Estimates from a network trained on simulations for real and hypothetical materials (not first-principles results)

formula	symmetry	case	functional	remark	result
ruthenium/zinc oxide (000-1) metal-semiconductor junction	-	-	ML-r²SCAN	-	areal energy density of the interface 2.44 J m⁻²
Hf₀.₅Te₀.₂₇Zr₀.₂₃O₂ glass	-	-	ML-r2SCAN+rVV10	a learned potential made the glass	formation energy per atom (E_form) -2.98 eV/atom
Cr₂AuIr₈	C2/m	-	ML-r²SCAN	-	ħω_p 3.42 eV
V	Im-3m	dilute Rh solute	ML-r²SCAN	-	impurity solution energy relative to its pure element -1.70 eV
Pm-3m NiAl(110) on P4mm BaTiO3(100)	-	-	ML-r2SCAN+rVV10 with HSE06 band edges	this method failed a lab check	Φ_Bn 0.14 eV
Zr₀.₁₁Ge₀.₁₇Te₀.₆₁Se₀.₁₁ glass	-	-	ML-r2SCAN+rVV10	a learned potential made the glass	mass density 5.31 g/cm³
CaAl2Te4	P4/nbm	Mg on Al's site	ML-r2SCAN+rVV10 with HSE06 band edges	further charges may be stable	acceptor ionization energy (0/1-) 0.13 eV
Hf₂ZrPd₄Sb₄	I-42m	-	ML-r²SCAN	-	modulus of rigidity 47.0 GPa
Pmmn copper monotelluride (001)/P3₁21 germanium dioxide (10-11) junction	-	-	ML-r2SCAN+rVV10	this method failed a lab check	interface separation energy 0.34 J m⁻²
ZrPtSi	Pnma	-	ML-r²SCAN	without LO-TO splitting	ω_max(Γ) 395 cm^-1
Au(001) on CaO(001) (rock salt structure)	-	-	ML-r2SCAN+rVV10 with HSE06 band edges	-	Φ_Bn 3.43 eV
In₀.₀₃Ge₀.₄₅Se₀.₅₂ glass	-	-	ML-r2SCAN with HSE06's shift	a learned potential made the glass; this method failed a lab check	estimated Tauc gap 0.89 eV
Co₂₁Ge₂Ca₆	Fm-3m	-	ML-GGA-PBEsol	-	modulus of rigidity 41.1 GPa
Ca31NiO32	Pm-3m	-	ML-HSE	-	high-frequency dielectric constant ε_∞ 3.31
amorphous Ca74Sn26 oxide	-	-	ML-r2SCAN+rVV10	a learned potential made the glass	modulus of elasticity in tension 82 GPa
ordered Mg₀.₂Zn₀.₈S	Cmc2₁	-	ML-HSE	-	estimated energy band gap 3.65 eV